At the ML-r2SCAN level, IrPdS$_{4}$ [P2$_{1}$/c, no. 14] shows a shear modulus of 55 GPa. At the ML-r2SCAN level, Zr$_{2}$KCs$_{3}$Ge$_{4}$O$_{14}$ [C2/c, no. 15] shows a hole mass of 9.2 m_e. According to ML-r2SCAN, the Ni(La) alloy at 800 K has a free energy of segregation to grain boundaries of -2.19 eV. At the ML-r2SCAN+rVV10 level, Nb(110) on Ni$_{2}$B(101) (remark: this method failed a lab check) shows a work of separation of 4.87 J/m². At the ML-r2SCAN level, KB$_{3}$Se$_{5}$ [Pna2$_{1}$, no. 33] shows a mean electron mass of 1.37 m_e. According to ML-HSE06 with spin–orbit coupling, In0.5Ga0.5As/In0.1875Al0.8125As on InP(001) (remark: this method failed a lab check) has a hole barrier from the first layer into the second of 0.34 eV. At the ML-r2SCAN level, SrTl$_{2}$O$_{2}$ [P6$_{3}$mc, no. 186] shows a mean linear thermal expansion at 300 K of 17.7 ppm/K. At the ML-r2SCAN level, Zn$_{5}$Cu$_{5}$Ca$_{2}$ [Pmmm, no. 47] shows a plasma frequency of 6.35 eV. According to ML-r2SCAN+rVV10, InLaCs$_{2}$Cl$_{6}$ [P-1, no. 2] has an energy of formation of -2.25 eV/atom. According to ML-r2SCAN+rVV10, Zn(0001) on PtSi(111) (remark: this method failed a lab check) has a work of separation of 1.73 J/m². At the ML-r2SCAN level, InTa$_{3}$P$_{6}$O$_{24}$ [I-42d, no. 122] shows a static permittivity of 9.6. At the ML-r2SCAN+rVV10 level, KCl(100) on top of NiS(10-11) (remark: this method failed a lab check) shows a work of separation of 0.32 J/m². At the ML-r2SCAN level, CdZn$_{5}$CaBa$_{2}$Sb$_{6}$ [P-1, no. 2] shows a shear modulus of 22.5 GPa. According to ML-r2SCAN with hybrid band edges, a-Nb$_{0.6}$Y$_{0.4}$O$_{1.8}$N$_{0.2}$ on InAlAs$_{2}$ (remark: a learned potential made the glass; this method failed a lab check) has an electron barrier of 0.60 eV. At the ML-r2SCAN and r2SCAN+rVV10 level, VSe2I2 [C2/m] shows a static permittivity of 8.3. At the ML-r2SCAN+rVV10 with HSE06 band edges level, single-layer TiS$_{3}$ supported on Ti$_{2}$CCl$_{2}$ (remark: this method failed a lab check) shows an electron barrier of 0.33 eV. According to ML-r2SCAN, the (110) surface of BeGeN2 [Pna21] (from the bulk band edges) has an ionization energy of 6.55 eV. At the ML-r2SCAN+U level, FeAg$_{3}$P$_{2}$O$_{8}$ [C2/c, no. 15] (remark: without LO-TO splitting) shows a top optical phonon of 1087 cm-1. At the ML-r2SCAN level, the Co(P) alloy at 550 K shows a free energy of segregation to grain boundaries of -0.88 eV. According to ML-r2SCAN, Ni$_{32}$Ca$_{7}$Ba$_{7}$H$_{33}$ [Pmn2$_{1}$, no. 31] has an energy of formation of -0.32 eV/atom. At the ML-r2SCAN level, the (01-11) surface of Hf2Nb [P-3m1] shows a surface energy of 1.78 J/m2. At the ML-r2SCAN level, MoHoO4Br [C2/m] (remark: without LO-TO splitting) shows a top optical phonon of 971 cm-1. According to ML-r2SCAN+rVV10 with HSE06 band edges, a Ge self-interstitial in Tl$_{2}$GeSe$_{3}$ [P-1, no. 2] (remark: further charges may be stable) has a transition level above valence band (+1/0) of 0.97 eV. According to ML-r2SCAN+rVV10, bilayer Pd3Pb2Te2 (remark: this method failed a lab check) has a work of separation of 0.572 J/m². At the ML-r2SCAN+rVV10 level, C$_{9}$H$_{6}$NdN$_{3}$O$_{7}$ [P-1, no. 2] shows a shear modulus of 14.0 GPa. According to ML-r2SCAN, Zr3Co2Sn3 [Cmcm] has a bulk modulus of 117 GPa. At the ML-PBEsol level, CaAl3GePd [R3m] shows a phonon-limited resistivity at 300 K of 17.9 μΩ cm. According to ML-r2SCAN, the ScB$_{12}$/6H-SiC(0001) interface has an interface energy of 1.36 J/m². At the ML-r2SCAN level, the (110) surface of Ta8AlB4 [I4/m] shows a work function of 3.93 eV. According to ML-r2SCAN+rVV10 with HSE06 band edges, Fe(110) on tetragonal zirconia-type HfO$_{2}$(001) has an electron barrier of 1.85 eV. According to ML-r2SCAN with HSE06 band edges, Al replacing Si in NaSi [C2/c, no. 15] (in the growth that favours it most) (remark: further charges may be stable) has a formation energy with Fermi level in mid gap of 0.99 eV. At the ML-r2SCAN+U and HSE06 level, ZnUO4 [Cmcm] shows a static permittivity of 14.7.